Crystal; Symmetry; Case; Functional; Result
KYVTcF12; No. 206; -; ML-r2SCAN; effective mass (holes) 26.1 m₀
(AsCl4)(AsF6); No. 85; -; ML-r²SCAN+rVV10; effective mass (holes) 8.7 m₀
Cu2MgGeTeS3; Cm; -; ML-HSE06 with spin-orbit coupling where it matters, averaged at 300 K, over all directions; avg. m_h* at the HSE06 level 0.71 m₀
LiTl2GaF6; No. 225; -; ML-r2SCAN; effective mass (holes) 1.62 m₀
Cs2La3Dy3C2Cl12; No. 119; -; ML-r²SCAN+rVV10; effective mass (holes) 3.5 m₀
Sm8Ta2Si3Te3O20; No. 160; -; ML-r2SCAN; effective mass (holes) 2.01 m₀
UHSeS; No. 160; -; ML-r²SCAN+rVV10; effective mass (holes) 5.3 m₀
NaH2PO4·H2O; No. 19; -; ML-r2SCAN; effective mass (holes) 19.9 m₀
C26H24N2O10S2Zn; No. 2; -; ML-r²SCAN+rVV10; effective mass (holes) 9.9 m₀
Y3ScS4O11; No. 53; -; ML-r2SCAN; effective mass (holes) 3.2 m₀
Ir2(CN2)NCl; No. 15; -; ML-r2SCAN; effective mass (holes) 0.94 m₀
NaBiMnO3; No. 63; -; ML-r²SCAN+U; effective mass (holes) 3.6 m₀
Si4As2O11; No. 1; -; ML-r2SCAN; effective mass (holes) 7.0 m₀
Cu8Al15RhO32; No. 12; -; ML-r²SCAN+U; effective mass (holes) 8.3 m₀
K2LiAsS4; No. 70; -; ML-r²SCAN+rVV10; effective mass (holes) 1.94 m₀
CaGa2GeO6; No. 14; -; ML-r²SCAN, averaged at 300 K, over all directions; average effective mass of holes 6.3 m₀
Na3Y3TiS8; No. 166; -; ML-r2SCAN; effective mass (holes) 0.89 m₀
ordered Ba0.25Ca0.75Te; No. 194; -; ML-r²SCAN+rVV10; effective mass (holes) 0.56 m₀
ZnAg12H20C23N4O5; P21; -; ML-r²SCAN+rVV10; effective mass (holes) 1.92 m₀
K3LiNiSeO6; No. 5; -; ML-r²SCAN+U; effective mass (holes) 9.1 m₀
Ca3Nb2V3O12; No. 142; -; ML-r²SCAN+U; effective mass (holes) 7.7 m₀
Ba3SbTe3As3; No. 2; -; ML-r²SCAN+rVV10; effective mass (holes) 1.25 m₀
CaPbMgWO6; P21; -; ML-r²SCAN+rVV10; effective mass (holes) 2.52 m₀
Cs2NaSc3F12; No. 166; -; ML-r²SCAN+U; effective mass (holes) 15.2 m₀
BaZnHg2O4; No. 81; -; ML-r2SCAN; effective mass (holes) 2.21 m₀
CaYCuS3; No. 11; -; ML-r²SCAN+rVV10; effective mass (holes) 1.30 m₀
YAsSe3; No. 148; -; ML-r²SCAN+rVV10; effective mass (holes) 1.14 m₀
Ba3LaBiS6; No. 62; -; ML-r²SCAN+rVV10; effective mass (holes) 1.89 m₀
Mg5Te4O; No. 160; carriers: both; ML-HSE06 with spin-orbit coupling where it matters, averaged at 300 K, over all directions; avg. m_h* at the HSE06 level 0.74 m₀
As3O4F; No. 13; -; ML-r2SCAN; effective mass (holes) 2.39 m₀
Tl2KRhCl6; No. 164; -; ML-r²SCAN+rVV10; effective mass (holes) 4.1 m₀
Ba3NF3; No. 11; -; ML-r2SCAN; effective mass (holes) 4.2 m₀